ordered Rb₀.₅Na₀.₅H₂BrF₈ [C2, monoclinic] by ML-r2SCAN shifted to the HSE06 gap → predicted absorption onset energy minus bandgap 0.03 eV
ordered Ca₆In₀.₅Ga₀.₅N₅ [P1̄, triclinic] by ML-r2SCAN shifted to the HSE06 gap → predicted absorption onset energy minus bandgap 0.23 eV
NbK₃Te₂O₂ [Pnna, orthorhombic] by ML-r2SCAN+rVV10 shifted to the HSE06 gap → predicted absorption onset energy minus bandgap 0.12 eV
manganese chromium fluoride Mn₄CrF₁₀ [R3̄m, rhombohedral] by ML-r2SCAN+U shifted to the HSE06 gap → predicted absorption onset energy minus bandgap 1.29 eV